Estimates, from a fitted model

Table. ML-estimated Debye temperature [K].
N₃Re₇, 481
EuCo₁.₈₄Sb₀.₀₈As₁.₉₂, 252
CCrS₃, 334
Si₂Ru, 600
PdSeTe₀.₈O₀.₂, 197
CdS₂H₂, 203
Fe₀.₅₈Rh₁.₄₂, 435
Li8SnP4, 471